Learned estimates of DFT results for real and hypothetical materials (not calculations).

According to ML-r²SCAN with HSE06's shift, amorphous Se$_{0.94}$La$_{0.06}$ (remark: a learned potential made the glass; this method failed a lab check) has an estimated Tauc gap of 1.44 eV.
At the ML-r²SCAN with HSE06's shift level, amorphous Al42Zr32Si22La4 oxynitride with 50% N (remark: a learned potential made the glass; this method failed a lab check) shows an estimated Tauc gap of 3.71 eV.
According to ML-r²SCAN with HSE06's shift, amorphous W$_{0.42}$Zr$_{0.34}$Si$_{0.24}$O$_{2.42}$ (remark: a learned potential made the glass; this method failed a lab check) has an estimated Tauc gap of 4.32 eV.
At the ML-r²SCAN with HSE06's shift level, amorphous Si$_{0.78}$Ba$_{0.13}$P$_{0.05}$Al$_{0.04}$O$_{1.87}$ (remark: a learned potential made the glass; this method failed a lab check) shows an estimated Tauc gap of 6.75 eV.
At the ML-r²SCAN with HSE06's shift level, amorphous In$_{0.57}$As$_{0.32}$Ba$_{0.11}$ (remark: a learned potential made the glass; this method failed a lab check) shows an estimated Tauc gap of 0.74 eV.
At the ML-r²SCAN with HSE06's shift level, amorphous Al53Si47 oxynitride with 16% N (remark: a learned potential made the glass; this method failed a lab check) shows an estimated Tauc gap of 5.69 eV.
At the ML-r²SCAN with HSE06's shift level, amorphous Ta$_{0.48}$Si$_{0.31}$Al$_{0.21}$O$_{2.13}$ (remark: a learned potential made the glass; this method failed a lab check) shows an estimated Tauc gap of 4.98 eV.
At the ML-r²SCAN with HSE06's shift level, amorphous In$_{0.62}$Si$_{0.23}$Ge$_{0.15}$O$_{1.69}$ (remark: a learned potential made the glass; this method failed a lab check) shows an estimated Tauc gap of 2.97 eV.
At the ML-r²SCAN with HSE06's shift level, amorphous In8Te48S44 (remark: a learned potential made the glass; this method failed a lab check) shows an estimated Tauc gap of 0.68 eV.
At the ML-r²SCAN with HSE06's shift level, amorphous Cu71Zr23Nb6 oxide (remark: a learned potential made the glass; this method failed a lab check) shows an estimated Tauc gap of 3.67 eV.
According to ML-r²SCAN with HSE06's shift, amorphous Ta61Mg30Te9 oxide (remark: a learned potential made the glass; this method failed a lab check) has an estimated Tauc gap of 4.61 eV.
At the ML-r²SCAN with HSE06's shift level, amorphous Si$_{0.6}$P$_{0.21}$B$_{0.19}$O$_{2.01}$ (remark: a learned potential made the glass; this method failed a lab check) shows an estimated Tauc gap of 7.88 eV.